Surrogate-model predictions

Crystal	Functional	Remark	Work of separation [J/m²]
HfIr₃(100) (Pm3̄m)/XeF₄(102̄) (P2₁/c) junction	ML-predicted r2SCAN+rVV10	this method failed a lab check: work of separation	5.22
Al(110) (Fm3̄m)/Co(101̄0) (P6₃/mmc) junction	ML-predicted r2SCAN+rVV10	-	4.18
Pm-3m TaIr3(111) on Pm-3m YbIn(110)	ML-predicted r2SCAN+rVV10	-	3.28
Ti₃AlC₂(0001) (P6₃/mmc)/NbAs(103) (I4₁md) junction	ML-predicted r2SCAN+rVV10	-	3.67
Ru(0001) on CaSnO₃(001) (orthorhombic perovskite type)	ML-predicted r2SCAN+rVV10	this method failed a lab check: a work of adhesion's change between two substrates	2.29
VN(100) (Fm3̄m)/KN₃(001) (I4/mcm) junction	ML-predicted r2SCAN+rVV10	this method failed a lab check: work of separation	0.74
TaGe₂(101̄0) (P6₂22)/Au(100) (Fm3̄m) junction	ML-predicted r2SCAN+rVV10	-	2.57
YGa₂(0001) (P6/mmm)/BaGeO₃(001) (P2₁2₁2₁) junction	ML-predicted r2SCAN+rVV10	this method failed a lab check: work of separation	1.06
Ag(111) (Fm3̄m)/LaInO₃(110) (Pnma) junction	ML-predicted r2SCAN+rVV10	this method failed a lab check: work of separation	0.86
MoO₂(101) (P4₂/mnm)/Rb₂Se(111) (Fm3̄m) junction	ML-predicted r2SCAN+rVV10	this method failed a lab check: work of separation	0.52
R-3m Ba2PCl(0001) on P4mm BaTiO3(210)	ML-predicted r2SCAN+rVV10	-	0.72
TbMg(110) (Pm3̄m)/SrPd₅(0001) (P6/mmm) junction	ML-predicted r2SCAN+rVV10	-	3.83
CoB(110) (Pnma)/PrPt₂(100) (Fd3̄m) junction	ML-predicted r2SCAN+rVV10	-	3.82
TiSi₂(021) (Cmcm)/Co₂FeAl(111) (Fm3̄m) junction	ML-predicted r2SCAN+rVV10	-	4.61
NbO(100) (Pm3̄m)/HfSi₂(010) (Cmcm) junction	ML-predicted r2SCAN+rVV10	-	3.83
PtSi(100) (Pnma)/NbIr(101) (P4/mmm) junction	ML-predicted r2SCAN+rVV10	-	3.73
P4/mmm NbRu(101) on P63/mmc Nb2AlC(10-10)	ML-predicted r2SCAN+rVV10	-	3.71
InSb(100) (F4̄3m)/LiH(100) (Fm3̄m) junction	ML-predicted r2SCAN+rVV10	-	0.39
NbIr₃(100) (Pm3̄m)/Ta₂Si(101) (I4/mcm) junction	ML-predicted r2SCAN+rVV10	-	5.42
YF₃(010) (Pnma)/RbNdSe₂(101̄4) (R3̄m) junction	ML-predicted r2SCAN+rVV10	-	0.46
BaPd(010) (Cmcm)/Fe(100) (Im3̄m) junction	ML-predicted r2SCAN+rVV10	-	1.35
Ca(111) on Ru-terminated RuSi(111) (caesium chloride type)	ML-predicted r2SCAN+rVV10	this method has passed no lab check, and failed one on pairs that react	2.7
ZrO₂(101) (P4₂/nmc)/ZnGeN₂(100) (Pna2₁) junction	ML-predicted r2SCAN+rVV10	-	1.86
HfH₂(101) (I4/mmm)/Hf₃AlN(010) (Cmcm) junction	ML-predicted r2SCAN+rVV10	-	3.14